- Cs2BaTiS5 [P21, No. 4]: ML-r²SCAN shifted to the HSE06 gap index of refraction n for 589 nm light 2.32
- UGe2OsCl12 [R-3]: ML-r²SCAN+U+rVV10 shifted to the HSE06 gap index of refraction n for 589 nm light 2.20
- ordered Rb2Sr0.5Ca1.5C3O9 [I4/mmm, No. 139]: ML-r²SCAN shifted to the HSE06 gap index of refraction n for 589 nm light 1.62
- LiY2AgO6 [P21/c, No. 14]: ML-r²SCAN shifted to the HSE06 gap index of refraction n for 589 nm light 2.51
- CuSe2O5 [C2/c, No. 15]: ML-r²SCAN+U shifted to the HSE06 gap index of refraction n for 589 nm light 1.98
- Al(NO3)2F [P21/c, No. 14]: ML-r²SCAN+rVV10 shifted to the HSE06 gap index of refraction n for 589 nm light 1.64
- MgNiMnO(PO4)2 [Pnma, No. 62]: ML-r²SCAN+U shifted to the HSE06 gap index of refraction n for 589 nm light 1.93
- ZnSrCl5 [P21/c, No. 14]: ML-r²SCAN+U shifted to the HSE06 gap index of refraction n for 589 nm light 1.77
- K3BaScSiI2O13 [P1]: ML-r²SCAN shifted to the HSE06 gap index of refraction n for 589 nm light 1.78
- Rb2LaYO4 [P-3m1, No. 164]: ML-r²SCAN shifted to the HSE06 gap index of refraction n for 589 nm light 1.89
- NaUNbO6 [Imma, No. 74]: ML-r²SCAN shifted to the HSE06 gap index of refraction n for 589 nm light 2.13
- BaB2Te2O6 [P-1, No. 2]: ML-r²SCAN+rVV10 shifted to the HSE06 gap index of refraction n for 589 nm light 2.14
- NpHSe2 [R3m, No. 160]: ML-r²SCAN+rVV10 shifted to the HSE06 gap index of refraction n for 589 nm light 3.41
- Rb2BrF7 [C2/c, No. 15]: ML-r²SCAN shifted to the HSE06 gap index of refraction n for 589 nm light 1.72
- BaCa3Zn2Ge4O14 [P-421m]: an ML model of an independent-particle absorption spectrum (r²SCAN, shifted to HSE06's gap) index of refraction n for 589 nm light 1.77
- ordered Cs0.5K0.5GaI4 [R-3, No. 148]: ML-r²SCAN+rVV10 shifted to the HSE06 gap index of refraction n for 589 nm light 2.00
- Ba3Al(BO3)3 [R-3, No. 148]: ML-r²SCAN shifted to the HSE06 gap index of refraction n for 589 nm light 1.77
- ordered CdSiSb1.5P0.5 [C2, No. 5]: ML-r²SCAN shifted to the HSE06 gap index of refraction n for 589 nm light 4.63
- SrCu(SO3)2 [C2/c, No. 15]: ML-r²SCAN shifted to the HSE06 gap index of refraction n for 589 nm light 1.79
- Ba2Cd(HSbO4)2(H2SbO4)2 [P21/c, No. 14]: ML-r²SCAN shifted to the HSE06 gap index of refraction n for 589 nm light 1.82
- BaSr2Ge3Se9 [C2/m]: ML-r²SCAN+rVV10 shifted to the HSE06 gap index of refraction n for 589 nm light 2.70
- RbCrS2 [R3m, No. 160]: ML-r²SCAN shifted to the HSE06 gap index of refraction n for 589 nm light 2.68
- SrAuF5 [Immm]: ML-r²SCAN shifted to the HSE06 gap index of refraction n for 589 nm light 1.55
- La3N2Br3 [Cmcm, No. 63]: ML-r²SCAN+rVV10 shifted to the HSE06 gap index of refraction n for 589 nm light 2.38